Output of a DFT surrogate for possibly hypothetical materials (not simulated directly).

* CsTl2Cl3 [R-3m, #166]: ML-r2SCAN net magnetic moment μ 0.00 μB per atom
* Ca4Ga8Bi2Sb9 [Pmmm]: ML-r²SCAN+rVV10 net magnetic moment μ 0.00 μB per atom